Estimated by a model fitted to DFT

Crystal & Space group & Case & Functional & Remark & Result \\
\hline
IGZO & P2/m & Fe dopant on a Ga site neighboring a Fe dopant on a Ga site, atomically ordered alloy & ML-hybrid DFT (HSE06) & shallow levels aren't counted & charge-state transition level (+2/+1) referenced to the VBM 0.06 eV \\
quartz (silica) & P3221 & interstitial F neighboring a Se dopant on an O site & ML-hybrid DFT (HSE06) & shallow levels aren't counted & charge-state transition level (+3/+2) referenced to the VBM 0.01 eV \\